Machine-learning estimates, not calculations

Q: What does estimated r2SCAN give for W_C with a neighbouring V_C in the +1 charge state in 3C-SiC?
A: The migration barrier is 5.31 eV.